| Crystal | Theory | Valence offset (film less substrate) [eV] |
|---|---|---|
| hexagonal Si3N4(10-10) on a HfGeO4(001) substrate | ML-r2SCAN+rVV10 with HSE06 band edges | 2.46 |